Calculated results with some random noise added

## zinc-blende GaAs, complex of O on the As site and a H_i interstitial
approximate HSE06 results
binding energy (positive if they attract) (Fermi level at mid-gap): 1.43 eV

## zinc-blende InP, C_P-C_P pair
approximate HSE06 results
stabilization energy of the pair in C_P(-1) + C_P(-1) → C_P–C_P(-2): -0.32 eV

## β-Si3N4, complex of the B_Si substitutional defect and Ge on the Si sublattice at nearest-neighbour separation
approximate HSE06 results
fixed-charge binding energy (q = -1): 0.21 eV

## Hf0.5Zr0.5O2 in hafnia's polar orthorhombic form, with Hf and Zr in alternate (001) planes, Mg in place of one Hf atom paired with Ta replacing a Hf atom
approximate HSE06 results
binding energy (positive if they attract) (Mg_Hf(-2) + Ta_Hf(0) → Mg_Hf–Ta_Hf(-2)): -0.3 eV

## HfO2 (Pca21), extra H atom between lattice sites with Sc substituting for Hf as its nearest neighbour
approximate HSE06 results
pair binding energy at total charge -2: -0.34 eV

## wurtzite GaN (P63mc), P on N's site next to interstitial Ga
approximate HSE06 results
binding energy (Fermi level at the conduction band's bottom): 0.66 eV

## zinc-blende BN, Si on the B site next to a V_B vacancy
approximate HSE06 results
remark: v_B(-3) may not be converged
binding energy of the pair in charge state -2: 2.98 eV

## wurtzite ZnO, complex of a V_O vacancy and a vacant zinc site
approximate HSE06 results
binding energy of the pair in charge state +2: 1.27 eV